{"compound": "a-Si-Hf-Zr-O-N (cation ratio Si:Hf:Zr = 67:22:11, N/(N+O) = 0.5)", "method": "ML-r²SCAN", "remark": "a learned potential made the glass", "static dielectric constant ε_0": 11.2}
{"compound": "a-Hf-Zr-O-N (cation ratio Hf:Zr = 92:8, N/(N+O) = 0.06)", "method": "ML-r²SCAN", "remark": "a learned potential made the glass", "static dielectric constant ε_0": 20.4}
{"compound": "amorphous Al76Zr15Si9 oxynitride with 73% N", "method": "ML-r²SCAN", "remark": "a learned potential made the glass", "static dielectric constant ε_0": 12.6}
{"compound": "amorphous germanium titanium hafnium tellurium oxide (Ti/(Ge+Ti+Hf+Te) = 0.11, Hf/(Ge+Ti+Hf+Te) = 0.08, Te/(Ge+Ti+Hf+Te) = 0.06)", "method": "ML-r²SCAN", "remark": "a learned potential made the glass", "static dielectric constant ε_0": 7.8}